Machine-learning estimates, not calculations

[surrogate HSE] α-alumina in R-3c, Sn_Al-Hf_Al associate (remark: shallow levels aren't counted): (+2/0) defect level above the top of the valence band = 4.84 eV
[ML-estimated HSE] 3C-silicon carbide, Pd_C-Hf_Si associate: pair binding energy for Hf_Si (q = 0) + Pd_C (q = +3) ⇌ (Hf_Si-Pd_C) (q = +3) (energy released on pairing) = 0.61 eV
[surrogate HSE] HfSiO4 in I41/amd, Nb on Si's site next to a vacancy of Hf: pair binding energy for EF at midgap (energy released on pairing) = 2.24 eV
[surrogate r²SCAN] zinc-blende boron nitride in F-43m, Br interstitial migration, charge state +1: migration barrier = 2.82 eV
[ML-r²SCAN] tetragonal zirconia in P4₂/nmc, N interstitial migration, charge state -1: migration barrier = 1.35 eV
[surrogate HSE] bixbyite In2O3 in Ia-3, Lu on In's site next to Ti on In's site: pair binding energy for neutral defects (energy released on pairing) = 0.07 eV
[ML-estimated HSE] silicon-I, Te_Si-Pd_Si associate: pair binding energy for Pd_Si (q = 0) + Te_Si (q = +1) ⇌ (Pd_Si-Te_Si) (q = +1) (energy released on pairing) = 1.34 eV
[ML-estimated HSE] HfO2 in Pca21, As on Hf's site next to interstitial F (remark: shallow levels aren't counted): (+1/0) defect level above the top of the valence band = 0.99 eV
[ML-HSE] β-gallium oxide in C2/m, Gaᵢ-As_Ga associate (remark: shallow levels aren't counted): (+1/-1) defect level above the top of the valence band = 4.15 eV
[estimated HSE] diamond-cubic carbon in Fd-3m, Ga interstitial migration, charge state 0: migration barrier = 2.95 eV
[surrogate HSE] sinoite (disilicon dinitride oxide), V_O-W_Si associate: pair binding energy for W_Si (q = -1) + V_O (q = 0) ⇌ (W_Si-V_O) (q = -1) (energy released on pairing) = 2.01 eV
[ML-HSE] β-silicon nitride, Zn_Si-Al_Si associate: pair binding energy for Al_Si (q = -1) + Zn_Si (q = -1) ⇌ (Al_Si-Zn_Si) (q = -2) (energy released on pairing) = -0.32 eV
[ML-predicted HSE] wurtzite AlN in P63mc, C on N's site next to interstitial Na: pair binding energy for neutral defects (energy released on pairing) = 4.83 eV
[surrogate r²SCAN] ordered ferroelectric Hf₀.₅Zr₀.₅O₂ in Pc, P interstitial migration, charge state +3: migration barrier = 1.42 eV
[estimated HSE] α-quartz silica in P3₂21, P_Si-Li_Si associate: pair binding energy for Li_Si (q = +1) + P_Si (q = +1) ⇌ (Li_Si-P_Si) (q = +2) (energy released on pairing) = 0.08 eV